{"formula": "Na3Zn2CuO6", "sg": "C2/m", "xc": "ML-r2SCAN shifted to the HSE06 gap", "Abbe number": 4.80}
{"formula": "strontium titanium oxide SrTi6O13", "sg": "P-1", "xc": "ML-r²SCAN", "vibrational free energy (200 K) [meV/atom]": 62.6}
{"formula": "CdS0.5625Te0.4375/InP0.625Sb0.375 on InP(110)", "xc": "ML-HSE06 + spin-orbit coupling", "estimated second layer's gap [eV]": 0.550}
{"formula": "NaHF2", "sg": "I4/mcm", "xc": "ML-r²SCAN", "density [g/cm³]": 2.56}